Machine-learning estimates, not calculations

{"formula": "monoclinic hafnium oxide", "case": "arsenic–scandium complex (AsO–ScHf)", "xc": "ML-predicted HSE", "remark": "shallow levels aren't counted", "(+1/0) CTL above the VBM [eV]": 2.51}